tetragonal K<sub>4</sub>Ti<sub>2</sub>ZnAs<sub>4</sub> in No. 111; ML-HSE06; predicted band-gap energy: 0.74 eV
amorphous (SrO)<sub>0.536</sub>(Ta<sub>2</sub>O<sub>5</sub>)<sub>0.19</sub>(SiO<sub>2</sub>)<sub>0.274</sub>; ML-r2SCAN (remark: a learned potential made the glass); predicted E<sub>gap</sub> (incl. tail states): 4.09 eV
orthorhombic Ti<sub>2</sub>Al<sub>12</sub>Ga<sub>4</sub>Pd<sub>5</sub>(100) surface in No. 38; ML-r2SCAN; vacuum work function: 4.46 eV
rhombohedral NaSmSe<sub>2</sub> in No. 166, iron on the samarium site; ML-DD-RSH-CAM (remark: further charges may be stable; 4f levels left out); (+1/0) donor level above the valence band: 0.06 eV
hexagonal In<sub>8</sub>SiAgP<sub>3</sub>S<sub>10</sub> in No. 173; ML-r2SCAN; effective mass of holes: 3.16 m₀
Ca<sub>3</sub>Ta/amorphous hafnium oxide interface; ML-r2SCAN (remark: a learned potential made the glass; this method failed a lab check); effective work function: 3.24 eV
I4/mmm K<sub>2</sub>HgO<sub>2</sub> (001) on P-3m1 CaMg<sub>2</sub>Bi<sub>2</sub> (0001); ML-r²SCAN+rVV10 with HSE06 band edges; band offset VBM(K<sub>2</sub>HgO<sub>2</sub>) − VBM(CaMg<sub>2</sub>Bi<sub>2</sub>): -3.29 eV
amorphous Sr59Si24Ta17 oxynitride with 23% N; ML-HSE06 (remark: a learned potential made the glass); predicted E<sub>gap</sub> (incl. tail states): 3.79 eV
orthorhombic Tl<sub>2</sub>TiO<sub>5</sub> in No. 62, titanium self-interstitial; ML-DD-RSH-CAM (remark: further charges may be stable); (+1/0) donor level above the valence band: 2.76 eV
monoclinic Ba<sub>3</sub>Th<sub>2</sub>YAu<sub>6</sub> in No. 12; ML-r2SCAN; plasma frequency ω<sub>p</sub>: 3.14 eV
Im-3m niobium (110) on an I-42d zinc cyanamide (110) substrate; ML-r²SCAN+rVV10 with HSE06 band edges (remark: this method failed a lab check); n-SBH: 2.20 eV
orthorhombic NiGe<sub>2</sub>O<sub>5</sub> in No. 36; ML-HSE06; heat of formation: -1.60 eV per atom